## CrO3 (P21/c)
ML-r2SCAN + SOC results
coefficient α of the SOC-induced valence-band spin splitting: 0.0000 eV Å

## CsNaSnO3 (C2/c)
ML-r2SCAN + SOC results
coefficient α of the SOC-induced valence-band spin splitting: 0.0000 eV Å

## AlBr8ClCsNa5 (C2/c)
ML-r2SCAN + SOC results
coefficient α of the SOC-induced valence-band spin splitting: 0.0000 eV Å

## FrGa2Rb (Imm2)
ML-r2SCAN + SOC results
coefficient α of the SOC-induced valence-band spin splitting: 0.2043 eV Å